Estimates, from a fitted model

Columns: ML-estimated band gap [electronvolts]; ML-estimated bulk modulus [GPa]; ML-estimated formation energy [eV/atom]; ML-estimated Debye temperature θ_D [K]
Tb2Se0.05S2.95 | 2.69, 90, -2.35, 294
LaAl4Cl3O6 | 6.77, 79, -3.18, 424
BaCaPt2O6 (C2/c) | 1.65, 130, -1.77, 340
Cd0.95Ca0.05S | 2.53, 59, -0.83, 212
CsSn0.47Ge0.53Br3 | 2.00, 17, -1.31, 140
Ag4TeS5 | 1.29, 48, -0.11, 193
LaSe3Cu3 | 1.07, 65, -0.93, 239
BaSrGa4O8 | 4.73, 80, -2.59, 381
Cu3Cd1.8Hg0.2Al3S8 | 2.51, 77, -0.90, 299
Tb3AlS6 | 2.86, 76, -2.11, 296
ErDy3S6 | 2.23, 80, -2.33, 279
CdCl1.96Br0.04 | 5.91, 24, -1.35, 181
Mg0.6Cd2.4As2 | 0.42, 55, -0.29, 205
CaMgCdP2 | 1.92, 60, -0.88, 369
Zn3Ag2Bi6As2S16 | 1.26, 44, -0.39, 214
Zr3Ni0.6Pt2.4Sb4 | 0.39, 130, -0.91, 277
Sm6SO12 (R-3) | 5.01, 150, -3.46, 392
Li2ZnSn3S8 | 2.11, 52, -0.82, 287
Cs0.2Li0.8ScSe2O6 | 5.39, 37, -1.97, 324
InHg4As0.5Br5.5 | 2.34, 22, -0.63, 115
Hf0.98Ru0.02O3 | 3.28, 130, -2.80, 386
Ni0.9Fe0.1O | 3.72, 190, -1.30, 585
Ba2NiO3 | 1.91, 80, -2.35, 298
KHoTe2 | 2.36, 30, -1.58, 187
ScAgSTe | 1.21, 56, -1.16, 210
Ni2SbN3 | 1.11, 160, 0.18, 455
Ta6VSb3O25 | 3.47, 130, -2.52, 418
Li0.91Ag0.09AlSe2 | 3.60, 41, -1.23, 264
VNO | 1.30, 120, -1.54, 542
Ba3Sc2Cu2S2O5 | 3.00, 90, -2.70, 348
Ga2GeS4 | 2.62, 31, -0.75, 270
Sr2SiTe2S2 | 2.11, 37, -1.51, 210